Estimated by a model fitted to DFT

ML-predicted HSE06 gives Ga-vacancy-assisted migration of Ga-site Sr in zinc-blende GaSb (+2 charge state) a migration barrier of 2.02 eV.